Output of a DFT surrogate

When Cs1 Cu1 Mo1 Te4 [I-4] is calculated with ML-r2SCAN+rVV10, the formation energy from the elements is -0.38 eV atom⁻¹. We ran ML-r2SCAN+rVV10 on bilayer ScS3 (remark: this method failed a lab check) and found that its work of adhesion (Wad) is 0.339 J m⁻². We ran ML-r2SCAN+rVV10 on Pnnm Ti2Se(100) on Fm-3m NaF(100) (remark: this method failed a lab check) and found that its ideal work of separation (W_sep) is 0.47 J m⁻². We ran ML-r2SCAN+rVV10 on Si2N2O (010) covered by NiAl (110) (remark: this method failed a lab check) and found that its separation work is 1.91 J m⁻².